Machine-learning estimates, not calculations

[ML-estimated DFT-HSE06] β-N4Si3, substitutional arsenic on the nitrogen site paired with substitutional oxygen on the nitrogen site (AsN–ON): binding energy (positive if bound) for E_F at the VBM = -0.74 eV
[surrogate DFT-r2SCAN] WSe2 (space group P63/mmc), I migration by the interstitial mechanism, bulk 2H, charge -1: migration barrier = 1.28 eV
[ML-predicted DFT-HSE06] indium gallium zinc oxide (InGaZnO4) (space group No. 10), substitutional iron on the zinc site paired with substitutional nitrogen on the oxygen site (FeZn–NO), ordered alloy structure: binding energy (positive if bound) for Fe(Zn)^{0} + N(O)^{-1} -> (Fe(Zn)-N(O))^{-1} = 0.09 eV
[ML-DFT-HSE06] zinc blende InP, migration of the strontium interstitial, 2+ charge state: migration barrier = 1.46 eV
[ML-estimated DFT-HSE06] BN (space group F-43m), Sb on B's site next to a vacancy of N: binding energy (positive if bound) for Sb(B)^{0} + V(N)^{0} -> (Sb(B)-V(N))^{0} = 6.38 eV
[surrogate DFT-HSE06] rhombohedral perovskite AlLaO3, substitutional nitrogen on the oxygen site paired with the potassium interstitial (N(O)–K(i)): binding energy (positive if bound) for N(O)^{+1} + K(i)^{+1} -> (N(O)-K(i))^{+2} = 0.15 eV
[estimated DFT-HSE06] alpha-Al2O3 (space group No. 167), substitutional tin on the aluminum site paired with the nitrogen interstitial (Sn(Al)–N(i)) (remark: shallow levels aren't counted): (+2/+1) level relative to the valence band maximum = 2.3 eV
[estimated DFT-HSE06] low quartz (O2Si), substitutional lithium on the silicon site paired with the copper interstitial (Li(Si)–Cu(i)): binding energy (positive if bound) for Li(Si)^{+1} + Cu(i)^{+1} -> (Li(Si)-Cu(i))^{+2} = 2.02 eV